ML-HSE06 + SOC predicts that Al0.0625Ga0.9375P0.375Sb0.625/GaSb0.4375As0.5625, coherently strained to (001)-oriented InP (remark: this method failed a lab check) has an electron barrier from the first layer into the second of -0.3 eV.

ML-HSE06 + SOC gives InP0.5As0.5/Ga0.625In0.375As, coherently strained to (110)-oriented InP (remark: this method failed a lab check) an electron barrier from the first layer into the second of -0.2 eV.

ML-HSE06 + SOC predicts that Al0.3125Ga0.6875P0.6875Sb0.3125/In0.0625Al0.3125Ga0.625As, coherently strained to (110)-oriented GaAs (remark: this method failed a lab check) has an electron barrier from the first layer into the second of 0.0 eV.

ML-HSE06 + SOC gives In0.3125Al0.6875As0.3125P0.6875/ZnSe0.8125S0.1875, coherently strained to (110)-oriented GaAs (remark: this method failed a lab check) an electron barrier from the first layer into the second of -0.1 eV.

ML-HSE06 + SOC gives Ga0.0625In0.9375As/Al0.625In0.375As, coherently strained to (001)-oriented ZnSe (remark: this method failed a lab check) an electron barrier from the first layer into the second of 0.9 eV.

ML-HSE06 + SOC predicts that CdTe/Zn0.375Cd0.625Te on InSb(110) (remark: this method failed a lab check) has an electron barrier from the first layer into the second of 0.0 eV.

ML-HSE06 + SOC predicts that Ga0.75In0.25P/AlSb0.625As0.375, coherently strained to (001)-oriented InP (remark: this method failed a lab check) has an electron barrier from the first layer into the second of 0.4 eV.

ML-HSE06 + SOC gives Al0.375In0.625As/Cd0.625Zn0.375Se, coherently strained to (110)-oriented InP (remark: this method failed a lab check) an electron barrier from the first layer into the second of -0.3 eV.

ML-HSE06 + SOC gives In0.25Ga0.75As0.6875Sb0.3125/InP0.1875As0.8125, coherently strained to (001)-oriented InP (remark: this method failed a lab check) an electron barrier from the first layer into the second of -0.3 eV.

ML-HSE06 + SOC predicts that In0.3125Ga0.6875As0.875P0.125/InP0.625As0.375, coherently strained to (001)-oriented InP (remark: this method failed a lab check) has an electron barrier from the first layer into the second of 0.0 eV.

ML-HSE06 + SOC predicts that Cd0.75Mg0.25S0.4375Se0.5625/Hg0.0625Cd0.9375S0.125Se0.5625Te0.3125, coherently strained to (110)-oriented GaSb (remark: this method failed a lab check) has an electron barrier from the first layer into the second of -0.1 eV.

ML-HSE06 + SOC predicts that In0.1875Al0.8125As0.8125Sb0.1875/In0.625Ga0.375As on Ge(110) (remark: this method failed a lab check) has an electron barrier from the first layer into the second of -0.4 eV.

ML-HSE06 + SOC predicts that Cd0.5Zn0.5S/In0.375Al0.625P, coherently strained to (001)-oriented GaAs (remark: this method failed a lab check) has an electron barrier from the first layer into the second of 0.4 eV.

ML-HSE06 + SOC predicts that AlSb/AlAs0.5Sb0.5 on InP(001) (remark: this method failed a lab check) has an electron barrier from the first layer into the second of 0.0 eV.

ML-HSE06 + SOC gives In0.375Ga0.625As0.4375P0.5625/In0.1875Al0.3125Ga0.5P, coherently strained to (001)-oriented GaAs (remark: this method failed a lab check) an electron barrier from the first layer into the second of 0.1 eV.

ML-HSE06 + SOC gives InAs/GaSb0.1875As0.8125, coherently strained to (001)-oriented GaAs (remark: this method failed a lab check) an electron barrier from the first layer into the second of 0.6 eV.

ML-HSE06 + SOC gives Al0.4375Ga0.5625N/In0.0625Al0.9375N on GaN(10−10) (remark: this method failed a lab check) an electron barrier from the first layer into the second of 0.4 eV.

ML-HSE06 + SOC gives AlP0.6875As0.3125/In0.375Ga0.625As0.375P0.625, coherently strained to (110)-oriented GaAs (remark: this method failed a lab check) an electron barrier from the first layer into the second of 0.1 eV.

ML-HSE06 + SOC gives Al0.875Ga0.125As0.3125Sb0.6875/Mg0.5Zn0.5Se, coherently strained to (001)-oriented InP (remark: this method failed a lab check) an electron barrier from the first layer into the second of -0.3 eV.

ML-HSE06 + SOC predicts that Ga0.1875Al0.8125As/AlAs, coherently strained to (001)-oriented InP (remark: this method failed a lab check) has an electron barrier from the first layer into the second of -0.1 eV.

ML-HSE06 + SOC predicts that Si0.125Ge0.75Sn0.125/Si, coherently strained to (110)-oriented Si0.75Ge0.25 (remark: this method failed a lab check) has an electron barrier from the first layer into the second of 0.0 eV.

ML-HSE06 + SOC predicts that Ge0.90625Si0.09375/AlAs0.1875P0.625Sb0.1875, coherently strained to (001)-oriented Si0.75Ge0.25 (remark: this method failed a lab check) has an electron barrier from the first layer into the second of -0.4 eV.

ML-HSE06 + SOC predicts that GaSb/Al0.75In0.25Sb, coherently strained to (001)-oriented AlAs0.25Sb0.75 (remark: this method failed a lab check) has an electron barrier from the first layer into the second of 0.2 eV.

ML-HSE06 + SOC gives AlSb/Hg0.375Mg0.625Se0.8125Te0.1875, coherently strained to (001)-oriented InAs (remark: this method failed a lab check) an electron barrier from the first layer into the second of -1.0 eV.

ML-HSE06 + SOC predicts that AlSb/In0.625Al0.375P0.6875Sb0.3125, coherently strained to (110)-oriented GaSb (remark: this method failed a lab check) has an electron barrier from the first layer into the second of -0.7 eV.

ML-HSE06 + SOC gives In0.625Ga0.375As0.5625Sb0.4375/Zn0.875Mg0.125Te on GaSb(001) (remark: this method failed a lab check) an electron barrier from the first layer into the second of 1.3 eV.

ML-HSE06 + SOC gives AlAs/In0.375Al0.625As0.25Sb0.75 on GaSb(001) (remark: this method failed a lab check) an electron barrier from the first layer into the second of 0.5 eV.

ML-HSE06 + SOC predicts that Ge0.34375Si0.65625/Ge0.6875Si0.3125, coherently strained to (001)-oriented Si0.5Ge0.5 (remark: this method failed a lab check) has an electron barrier from the first layer into the second of 0.3 eV.

ML-HSE06 + SOC predicts that In0.0625Al0.0625Ga0.875Sb/GaSb, coherently strained to (001)-oriented InAs (remark: this method failed a lab check) has an electron barrier from the first layer into the second of 0.0 eV.

ML-HSE06 + SOC gives ZnTe0.3125Se0.6875/Ga0.875In0.125As, coherently strained to (001)-oriented GaAs (remark: this method failed a lab check) an electron barrier from the first layer into the second of -0.4 eV.

ML-HSE06 + SOC gives GaP0.1875As0.8125/Ga0.125Al0.875As, coherently strained to (110)-oriented GaAs (remark: this method failed a lab check) an electron barrier from the first layer into the second of 0.1 eV.

ML-HSE06 + SOC gives GaSb0.9375As0.0625/In0.6875Ga0.3125As0.625Sb0.375, coherently strained to (001)-oriented AlAs0.375Sb0.625 (remark: this method failed a lab check) an electron barrier from the first layer into the second of -0.7 eV.